These calculated values have been blurred a little, so none is exact

We ran approximate HSE06 on Va_Ga-mediated Hf_Ga diffusion in β-gallium oxide (q=-2) (remark: r2SCAN's barrier changed by -0.35 eV from the smaller supercell to the larger, so it may not be converged in the cell's size) and found that its migration energy barrier along the [0 1 0] direction is 2.69 eV. When C migration by the interstitial mechanism in SnO (space group P4/nmm) (tetragonal, charge -2) is calculated with approximate r2SCAN (remark: In r2SCAN a form with the displaced host atom further from the guest, or the host further rearranged, lies up to 0.8 eV below the lowest compact form), the migration energy barrier Em parallel to the (0 0 1) plane is 1.02 eV. We ran approximate HSE06 on a Sc–vacancy defect pair (Sc_Si–Va_C) in 4H-silicon carbide and found that its Eb for neutral pair from neutral constituents (energy cost of separating the pair) is 4.52 eV. When a Ca–Ca defect pair (Ca_Zr–Ca_Zr) in m-zirconia is calculated with approximate HSE06 (remark: the host may rearrange around Ca_Zr–Ca_Zr(0); the host may rearrange around Ca_Zr(0)), the Eb for neutral pair from neutral constituents (energy cost of separating the pair) is 0.75 eV. When a F–vacancy defect pair (F_O–Va_In) in bixbyite indium oxide (space group Ia-3) is calculated with approximate HSE06, the Eb for F_O[+] + Va_In[3−] ⇌ (F_O–Va_In)[2−] (energy cost of separating the pair) is 1.88 eV. We ran approximate r2SCAN on P interstitial migration in corundum alumina (q=+5) (remark: r2SCAN's barrier changed by +0.91 eV from the smaller supercell to the larger, so it may not be converged in the cell's size) and found that its 3D migration energy barrier Em is 3.69 eV. When Be on B's site next to Be on B's site in cubic BAs (space group F-43m) is calculated with approximate HSE06, the E(−/2−) - E_VBM is 0.53 eV. When F on O's site next to Si on Hf's site in HfSiO4 (space group I41/amd) is calculated with approximate HSE06, the Eb for F_O[+] + Si_Hf[0] ⇌ (F_O–Si_Hf)[+] (energy cost of separating the pair) is 0.9 eV. We ran approximate HSE06 on a N–Si defect pair (N_O–Si_Hf) in m-hafnium oxide (remark: some electrons of N_O–Si_Hf(-2) may be the host's own) and found that its E(−/2−) - E_VBM is 5.07 eV. We ran approximate HSE06 on substitutional Au adjacent to interstitial vanadium in diamond cubic silicon (space group Fd-3m) and found that its Eb for neutral pair from neutral constituents (energy cost of separating the pair) is 1.8 eV. We ran approximate HSE06 on Ga on Al's site next to Mg on Al's site in wurtzite AlN (space group P63mc) and found that its Eb for Ga_Al[0] + Mg_Al[−] ⇌ (Ga_Al–Mg_Al)[−] (energy cost of separating the pair) is 0.13 eV. We ran approximate r2SCAN on N migration by the interstitial mechanism in Ag (space group Fm-3m) (fcc) and found that its 3D migration energy barrier Em is 0.52 eV. We ran approximate HSE06 on a B–P defect pair (B_Si–P_Si) in zinc blende Si0.5Ge0.5 (space group F-43m) (an ordered alloy) (remark: B_Si–P_Si(0) can rearrange into a lower defect; B_Si(-1) can rearrange into a lower defect; P_Si(+1) can rearrange into a lower defect) and found that its Eb for B_Si[−] + P_Si[+] ⇌ (B_Si–P_Si)[0] (energy cost of separating the pair) is -0.01 eV. When an Al–Al defect pair (Al_Sn–Al_Sn) in cassiterite (tin dioxide) is calculated with approximate HSE06, the Eb for Al_Sn[0] + Al_Sn[0] ⇌ (Al_Sn–Al_Sn)[0] (energy cost of separating the pair) is 0.31 eV. When Mg on Si's site next to P on Si's site in beta-Si3N4 (space group P63/m) is calculated with approximate HSE06, the Eb for Mg_Si[0] + P_Si[+] ⇌ (Mg_Si–P_Si)[+] (energy cost of separating the pair) is 0.82 eV. We ran approximate r2SCAN on O interstitial migration in rock salt titanium nitride and found that its 3D migration energy barrier Em is 1.87 eV. When a Cl-for-S substitution (Cl_S) in 2H-tungsten disulfide (space group P6_3/mmc) is calculated with approximate HSE06, the E(+/0) - E_VBM is 1.21 eV. When a Zr–vacancy defect pair (Zr_Si–Va_O) in low quartz (silica) is calculated with approximate HSE06, the Eb for Fermi level at the conduction band minimum (energy cost of separating the pair) is 0.87 eV. When Va_O-mediated F_O diffusion in hexagonal lanthanum oxide (q=+1) is calculated with approximate r2SCAN (remark: At the highest saddle the closed shell isn't the lowest electronic state; In r2SCAN a state with 2 unpaired electrons is lower at the lowest form or the saddle, and no path was calculated in it), the migration energy barrier Em parallel to the (0 0 1) plane is 2.06 eV. We ran approximate r2SCAN on C interstitial migration in ordered ferroelectric Hf0.5Zr0.5O2 (q=+4) and found that its migration energy barrier along the [1 0 0] direction is 1.46 eV. When N on O's site next to Si on Ge's site in α-quartz GeO2 (space group P3121) is calculated with approximate HSE06, the Eb for Fermi level at the conduction band minimum (energy cost of separating the pair) is -0.23 eV. We ran approximate HSE06 on a S–Sn defect pair (S_C–Sn_C) in diamond (carbon) (remark: S_C–Sn_C(-2) has rearranged away from the named sites; the host may rearrange around S_C–Sn_C(-2); S_C–Sn_C(-2) may not be converged) and found that its Eb for S_C[−] + Sn_C[0] + e⁻ ⇌ (S_C–Sn_C)[2−] (energy cost of separating the pair) is 1.78 eV. When Mn on Ga's site next to interstitial N in wurtzite GaN (space group P63mc) is calculated with approximate HSE06, the Eb for Mn_Ga[−] + N_i[0] ⇌ (Mn_Ga–N_i)[−] (energy cost of separating the pair) is 1.34 eV. We ran approximate HSE06 on a Cl–Cl defect pair (Cl_Te–Cl_Te) in sphalerite zinc telluride (remark: the host may rearrange around Cl_Te–Cl_Te(0)) and found that its E(2+/0) - E_VBM is 0.99 eV.